Estimates, from a fitted model

Columns: ML-estimated band gap [eV]; ML-estimated modulus of compression [GPa]; ML-estimated low-frequency dielectric constant; ML-estimated volume per atom [Å³/atom]; ML-estimated heat conductivity [W/(cm K)]
Cd3Li2S8Sn2 2.72 36.0 9 23.8 0.020
Sb0.5As1.5Se3 1.47 24.0 43 25.8 0.008
Ca3.6Sr0.4Eu4Zn3PtO15 2.88 132 16 13.05 0.026
B5Li3O10Zn 4.69 52 6.6 9.48 0.029
Hf0.4Al0.6N1.15 3.25 202 23 10.99 0.073
Cd3Mn2O7 1.57 175 19 11.25 0.023
Cd0.66Zn0.34S 2.72 65 9 23.2 0.055
In2O6Zn3 2.87 153 10 12.56 0.14
Ta0.9259Nb0.0591O2 0.34 234 28 11.65 0.036
KSrMgPSe5 2.60 26.1 10 27.7 0.0079
Pb0.9Sr0.1Se 0.43 51 210 29.0 0.010
Ba7In1.96V0.04Se6F8 1.86 49.8 13 24.0 0.012
MgSe3V 0.69 47.2 15 21.3 0.011
AgBr2LiO4 2.92 32.6 7.4 15.74 0.011
IrO7Yb3 (Cmcm, No. 63) 1.12 162 20 12.25 0.034
Cu2Ge4H4Na2O13 3.32 58 7.1 11.37 0.027
Ga2Se2B0.42O6.58 4.58 53 8 13.47 0.022
Sr0.9Ba0.1Li2Ta2O7 3.89 118 36 11.87 0.020
In0.1Al0.9N 4.96 193 10 10.90 0.19
Sn0.96Al0.04O2 3.94 213 13 11.74 0.57
NiC2S1.6O0.4N2 2.59 20.2 5.8 15.86 0.044
Cs2Lu4O12TeZr 4.01 125 16 14.95 0.014
Ag2BeCl4 4.29 21.6 6.1 23.0 0.0041
KB5Pb0.98Sr0.02O9 3.10 44.3 10 11.92 0.027